Approximate values from a learned model for materials that may not exist:

Within ML-r²SCAN+rVV10, amorphous Mg<sub>0.58</sub>Sn<sub>0.33</sub>W<sub>0.09</sub>O<sub>x</sub> (remark: a learned potential made the glass) is found to have a density of 5.16 g/cm³.

amorphous Ge–As–P–Te (32 at.% Ge, 34 at.% As, 9 at.% P and 25 at.% Te) was studied in ML-r²SCAN+rVV10 (remark: a learned potential made the glass), where its density equals 5.05 g/cm³.

Within ML-r²SCAN+rVV10, amorphous Ge<sub>0.65</sub>Al<sub>0.21</sub>Mg<sub>0.1</sub>Sr<sub>0.04</sub>O<sub>x</sub> (remark: a learned potential made the glass) is found to have a density of 3.93 g/cm³.

amorphous In<sub>0.68</sub>Si<sub>0.19</sub>Zn<sub>0.13</sub>O<sub>x</sub> was studied in ML-r²SCAN+rVV10 (remark: a learned potential made the glass), where its density equals 5.92 g/cm³.

Within ML-r²SCAN+rVV10, amorphous Si<sub>0.48</sub>B<sub>0.21</sub>Al<sub>0.18</sub>Ta<sub>0.13</sub>O<sub>x</sub> (remark: a learned potential made the glass) is found to have a density of 2.99 g/cm³.

Within ML-r²SCAN+rVV10, amorphous Si–Te–S (28 at.% Si, 18 at.% Te and 54 at.% S) (remark: a learned potential made the glass) is found to have a density of 2.66 g/cm³.

amorphous Fe–Cu–Ni (58 at.% Fe, 30 at.% Cu and 12 at.% Ni) was studied in ML-r²SCAN (remark: a learned potential made the glass), where its density equals 8.17 g/cm³.

amorphous Ti–In–Ge (24 at.% Ti, 9 at.% In and 67 at.% Ge) was studied in ML-r²SCAN+rVV10 (remark: a learned potential made the glass), where its density equals 5.82 g/cm³.

Within ML-r²SCAN+rVV10, amorphous InBZnO<sub>x</sub> (In:B:Zn = 77:13:10) (remark: a learned potential made the glass) is found to have a density of 6.39 g/cm³.

Within ML-r²SCAN+rVV10, amorphous La<sub>0.53</sub>W<sub>0.25</sub>Zr<sub>0.18</sub>Hf<sub>0.04</sub>O<sub>x</sub> (remark: a learned potential made the glass) is found to have a density of 6.42 g/cm³.

amorphous Ti37Hf30La22Ga11 oxide was studied in ML-r²SCAN+rVV10 (remark: a learned potential made the glass), where its density equals 6.34 g/cm³.

amorphous Fe–Co–Nb–B (39 at.% Fe, 37 at.% Co, 4 at.% Nb and 20 at.% B) was studied in ML-r²SCAN (remark: a learned potential made the glass), where its density equals 7.88 g/cm³.

Within ML-r²SCAN, amorphous Fe62Ir13P11Ba14 (remark: a learned potential made the glass) is found to have a density of 7.67 g/cm³.

Within ML-r²SCAN+rVV10, amorphous Si67K18P10Li5 oxide (remark: a learned potential made the glass) is found to have a density of 2.24 g/cm³.

amorphous YLaO<sub>x</sub> (Y:La = 53:47) was studied in ML-r²SCAN+rVV10 (remark: a learned potential made the glass), where its density equals 5.62 g/cm³.

amorphous In91Hf9 oxide was studied in ML-r²SCAN+rVV10 (remark: a learned potential made the glass), where its density equals 7.16 g/cm³.

amorphous Co–Ta–Zr (75 at.% Co, 15 at.% Ta and 10 at.% Zr) was studied in ML-r²SCAN (remark: a learned potential made the glass), where its density equals 10.35 g/cm³.

amorphous TaLaO<sub>x</sub> (Ta:La = 90:10) was studied in ML-r²SCAN+rVV10 (remark: a learned potential made the glass), where its density equals 7.44 g/cm³.

Within ML-r²SCAN+rVV10, amorphous La<sub>0.61</sub>P<sub>0.39</sub>O<sub>x</sub> (remark: a learned potential made the glass) is found to have a density of 5.11 g/cm³.

amorphous Zn<sub>0.64</sub>Mg<sub>0.23</sub>Ge<sub>0.13</sub>O<sub>x</sub> was studied in ML-r²SCAN+rVV10 (remark: a learned potential made the glass), where its density equals 4.82 g/cm³.

Within ML-r²SCAN, amorphous Ta–La (57 at.% Ta and 43 at.% La) (remark: a learned potential made the glass) is found to have a density of 10.43 g/cm³.

amorphous gallium indium tin oxide (Ga<sub>0.69</sub>In<sub>0.2</sub>Sn<sub>0.11</sub>O<sub>1.555</sub>) was studied in ML-r²SCAN+rVV10 (remark: a learned potential made the glass), where its density equals 5.82 g/cm³.

Within ML-r²SCAN, amorphous Fe81B10Nb4Cr5 (remark: a learned potential made the glass) is found to have a density of 7.52 g/cm³.

Within ML-r²SCAN, amorphous Hf–Ca–Ti–B (51 at.% Hf, 24 at.% Ca, 7 at.% Ti and 18 at.% B) (remark: a learned potential made the glass) is found to have a density of 7.95 g/cm³.

Within ML-r²SCAN+rVV10, amorphous La–Ge–As–P (35 at.% La, 14 at.% Ge, 35 at.% As and 16 at.% P) (remark: a learned potential made the glass) is found to have a density of 5.73 g/cm³.

amorphous Sn12Hf38Se50 was studied in ML-r²SCAN+rVV10 (remark: a learned potential made the glass), where its density equals 8.83 g/cm³.

amorphous Al57Mo43 oxide was studied in ML-r²SCAN+rVV10 (remark: a learned potential made the glass), where its density equals 4.24 g/cm³.

Within ML-r²SCAN+rVV10, amorphous In<sub>0.72</sub>Mg<sub>0.16</sub>Si<sub>0.06</sub>W<sub>0.06</sub>O<sub>x</sub> (remark: a learned potential made the glass) is found to have a density of 6.27 g/cm³.

amorphous Bi55Nb32La13 oxide was studied in ML-r²SCAN+rVV10 (remark: a learned potential made the glass), where its density equals 7.02 g/cm³.

amorphous silicon aluminum oxynitride (Si<sub>0.73</sub>Al<sub>0.27</sub>O<sub>0.746</sub>N<sub>0.746</sub>) was studied in ML-r²SCAN+rVV10 (remark: a learned potential made the glass), where its density equals 2.87 g/cm³.

Within ML-r²SCAN+rVV10, amorphous Si56Mg44 oxynitride with 90% N (remark: a learned potential made the glass) is found to have a density of 2.95 g/cm³.

Within ML-r²SCAN+rVV10, amorphous As–Te–Se (9 at.% As, 64 at.% Te and 27 at.% Se) (remark: a learned potential made the glass) is found to have a density of 5.35 g/cm³.